Predictions of a model fitted to DFT for possibly hypothetical materials.

With ML-DFT (r2SCAN), we obtain for Fr2PRbS4 in P2/m an electron effective mass of 0.77 m_e. Calculations on tetragonal CuInSe2(101) covered by trigonal MgAl2C2(10-11), lattice match 2 with ML-r²SCAN+rVV10 with HSE06 band edges yield a valence offset (film less substrate) of 0.43 eV. Calculations on a hexagonal ZrNi3(10-10)/orthorhombic Ag2SO4(111) Schottky contact with ML-r²SCAN+rVV10 with HSE06 band edges (remark: this method failed a lab check) yield an electron barrier of 0.68 eV. Calculations on orthorhombic Ir3Co3Al6Sc8 in Pmmm, #47 with ML-DFT (r2SCAN) yield a predicted band gap of 0.00 eV. With ML-DFT (r2SCAN), we obtain for monoclinic Tc2YSi3 in C2/m, #12 a plasma frequency of 2.15 eV. Calculations on triclinic Ca9Sr2BaO12 in P1, #1 with ML-r²SCAN, quasi-harmonic to first order yield a mean linear thermal expansion at 300 K by r2SCAN of 13.0 10⁻⁶/K. Calculations on KLu2O2(BO3) in Pbam with ML-hybrid DFT (HSE06) (remark: without LO-TO splitting) yield a highest zone-center phonon of 1403 cm-1. With ML-r²SCAN+rVV10, we obtain for a-Si0.65Zr0.35O2 (remark: a learned potential made the glass) a Young's modulus of 74 GPa. With ML-r²SCAN+U, we obtain for monoclinic GaInLa2O6 in P21/c, #14 (remark: without LO-TO splitting) a highest zone-center phonon of 651 cm-1. With ML-r²SCAN+rVV10 with HSE06 band edges, we obtain for a hexagonal AuSn(10-10)/hexagonal YSF(0001) Schottky contact (remark: this method failed a lab check) an electron barrier of 0.90 eV. With ML-DFT (r2SCAN), we obtain for monoclinic YSeH in P21/m, #11 a static dielectric constant of 14.7. Calculations on bilayer W2CaCl10 with ML-r²SCAN+rVV10 (remark: this method failed a lab check) yield a work of separation of 0.215 J/m².